Within ML-r²SCAN, Ba₃CaPd(111̄) [Cm] is found to have a surface formation energy of 0.35 J/m2.